{"formula": "InAs/In0.6875Al0.3125As0.875Sb0.125 on GaSb(110)", "xc": "ML-HSE06 with spin–orbit coupling", "remark": "this method failed a lab check", "CBM of the second layer relative to the first layer [eV]": 0.3}
{"formula": "Zn0.1875Cd0.8125S0.0625Se0.9375/In0.25Al0.75P0.5Sb0.5 heterostructure on a (110) InP substrate", "xc": "ML-HSE06 with spin–orbit coupling", "remark": "this method failed a lab check", "CBM of the second layer relative to the first layer [eV]": 0.9}
{"formula": "In0.9375Al0.0625As0.375P0.625/InxAl1−xAs (x = 0.875) heterostructure on a (001) InP substrate", "xc": "ML-HSE06 with spin–orbit coupling", "remark": "this method failed a lab check", "CBM of the second layer relative to the first layer [eV]": -0.2}
{"formula": "In0.5Ga0.5As0.9375P0.0625/HgxZn1−xS (x = 0.4375) heterostructure on a (001) In0.125Al0.875Sb substrate", "xc": "ML-HSE06 with spin–orbit coupling", "remark": "this method failed a lab check", "CBM of the second layer relative to the first layer [eV]": 0.0}
{"formula": "In0.125Ga0.875As/In0.1875Al0.8125As on InAs(001)", "xc": "ML-HSE06 with spin–orbit coupling", "remark": "this method failed a lab check", "CBM of the second layer relative to the first layer [eV]": 0.8}
{"formula": "InxAl1−xAs (x = 0.25)/In0.6875Al0.3125As0.5P0.5 heterostructure on a (001) InP substrate", "xc": "ML-HSE06 with spin–orbit coupling", "remark": "this method failed a lab check", "CBM of the second layer relative to the first layer [eV]": -0.3}
{"formula": "Al0.5625Ga0.4375As0.625Sb0.375/AlAs on InP(001)", "xc": "ML-HSE06 with spin–orbit coupling", "remark": "this method failed a lab check", "CBM of the second layer relative to the first layer [eV]": -0.3}
{"formula": "InSb1−xPx (x = 0.5625)/AlP heterostructure on a (110) InP substrate", "xc": "ML-HSE06 with spin–orbit coupling", "remark": "this method failed a lab check", "CBM of the second layer relative to the first layer [eV]": 0.0}
{"formula": "In0.3125Ga0.6875As0.5625Sb0.4375/AlAs1−xPx (x = 0.3125) heterostructure on a (001) GaAs substrate", "xc": "ML-HSE06 with spin–orbit coupling", "remark": "this method failed a lab check", "CBM of the second layer relative to the first layer [eV]": 0.0}
{"formula": "InP1−xSbx (x = 0.625)/In0.0625Al0.875Ga0.0625As0.8125Sb0.1875 heterostructure on a (001) GaAs substrate", "xc": "ML-HSE06 with spin–orbit coupling", "remark": "this method failed a lab check", "CBM of the second layer relative to the first layer [eV]": 0.5}
{"formula": "ZnxCd1−xSe (x = 0.1875)/In0.5Al0.5As0.75P0.25 heterostructure on a (001) InP substrate", "xc": "ML-HSE06 with spin–orbit coupling", "remark": "this method failed a lab check", "CBM of the second layer relative to the first layer [eV]": 0.6}
{"formula": "AlxGa1−xN (x = 0.1875)/In0.0625Al0.875Ga0.0625N heterostructure on a (0001) GaN substrate", "xc": "ML-HSE06 with spin–orbit coupling", "remark": "this method failed a lab check", "CBM of the second layer relative to the first layer [eV]": 0.7}